Surrogate-model predictions (not simulated directly):

With ML-r²SCAN, we obtain for a-SiO2/a-HfO2 (oxide layer: 75% Mo + 25% Sc) (remark: a learned potential made the glass; this method failed a lab check; the HfO2 is largely crystalline) a ΔVth of -0.197 V. Calculations on the a-SiO2/a-HfO2 interface with YO_x interlayer (Y dose 3.6×10¹⁴ cm⁻²) with ML-r²SCAN (remark: a learned potential made the glass; this method failed a lab check; the HfO2 is largely crystalline) yield a ΔVth of -0.389 V. Calculations on an amorphous SiO2/HfO2 gate stack with VO_x dipole layer with ML-r²SCAN (remark: a learned potential made the glass; this method failed a lab check; the HfO2 is largely crystalline) yield a ΔVth of -0.233 V. With ML-r²SCAN, we obtain for a-SiO2/a-HfO2 (oxide layer: 75% B + 25% Ti) (remark: a learned potential made the glass; this method failed a lab check; the HfO2 is largely crystalline) a ΔVth of -0.097 V. With ML-r²SCAN, we obtain for a-SiO2/a-HfO2 (oxide layer: 75% Pr + 25% B) (remark: a learned potential made the glass; this method failed a lab check; the HfO2 is largely crystalline) a ΔVth of -0.509 V. With ML-r²SCAN, we obtain for the a-SiO2/a-HfO2 heterostructure with a ternary oxide interlayer of 50 cation% Li and 50 cation% Rb at a cation sheet density of 3.6×10¹⁴ cm⁻² (remark: a learned potential made the glass; this method failed a lab check; the HfO2 is largely crystalline) a ΔVth of -1.609 V. Calculations on a-SiO2/a-HfO2 (oxide layer: 50% Be + 50% Ga) with ML-r²SCAN (remark: a learned potential made the glass; this method failed a lab check; the HfO2 is largely crystalline) yield a ΔVth of 0.127 V. Calculations on a-SiO2/a-HfO2 (oxide layer: 50% Ag + 50% Tm) with ML-r²SCAN (remark: a learned potential made the glass; this method failed a lab check; the HfO2 is largely crystalline) yield a ΔVth of -0.814 V. Calculations on a-SiO2/a-HfO2 (oxide layer: 50% La + 50% Ce) with ML-r²SCAN (remark: a learned potential made the glass; this method failed a lab check; the HfO2 is largely crystalline) yield a ΔVth of -0.543 V. With ML-r²SCAN, we obtain for a-SiO2/a-HfO2 (oxide layer: 75% Y + 25% Ag) (remark: a learned potential made the glass; this method failed a lab check; the HfO2 is largely crystalline) a ΔVth of -0.705 V. Calculations on a-SiO2/a-HfO2 (oxide layer: 75% Ce + 25% Mo) with ML-r²SCAN (remark: a learned potential made the glass; this method failed a lab check; the HfO2 is largely crystalline) yield a ΔVth of -0.474 V. Calculations on a-SiO2/a-HfO2 (oxide layer: 75% Ac + 25% Ca) with ML-r²SCAN (remark: a learned potential made the glass; this method failed a lab check; the HfO2 is largely crystalline) yield a ΔVth of -0.688 V.